Machine-learning estimates, not calculations

tetragonal ditungsten boride (001) grown on bcc potassium (100) by ML-predicted r2SCAN+rVV10 -> work of separation 1.2 J/m^2
cubic Pd₃Sn (111) grown on 413 MAX phase AlTi₄N₃ (0001) by ML-predicted r2SCAN+rVV10 -> work of separation 4.3 J/m^2
cubic ruthenium aluminide (100) grown on cubic chromium nitride (100) by ML-predicted r2SCAN+rVV10 (remark: this method failed a lab check: work of separation) -> work of separation 4.3 J/m^2
P-3m1 Sm2O2S(0001) on P-3m1 Pd3P2S8(0001) by ML-predicted r2SCAN+rVV10 -> work of separation 0.3 J/m^2
Fm-3m Ag(100) on I41md TaAs(103) by ML-predicted r2SCAN+rVV10 -> work of separation 1.6 J/m^2
cubic ruthenium aluminide (100) grown on orthorhombic Te₂SO₇ (010) by ML-predicted r2SCAN+rVV10 (remark: this method failed a lab check: work of separation) -> work of separation 1 J/m^2
P6/mmm SrPd5(10-10) on F-43m ZnSe(100) by ML-predicted r2SCAN+rVV10 (remark: this method failed a lab check: work of separation) -> work of separation 1.7 J/m^2
fcc copper (111) grown on fcc silver (100) by ML-predicted r2SCAN+rVV10 -> work of separation 2.6 J/m^2
Fe(110) on LiNbO3(11−20) (lithium niobate structure) by ML-predicted r2SCAN+rVV10 (remark: this method failed a lab check: a work of adhesion's change between two substrates) -> work of separation 1.5 J/m^2
Pm-3m FeNi3(100) on Fm-3m Na2Te(111) by ML-predicted r2SCAN+rVV10 (remark: this method failed a lab check: work of separation) -> work of separation 0.9 J/m^2
hexagonal zirconium (10-10) grown on hexagonal thulium (10-11) by ML-predicted r2SCAN+rVV10 -> work of separation 2.7 J/m^2
C40 niobium digermanide (10-10) grown on hexagonal cadmium selenide (11-20) by ML-predicted r2SCAN+rVV10 (remark: this method failed a lab check: work of separation) -> work of separation 1.2 J/m^2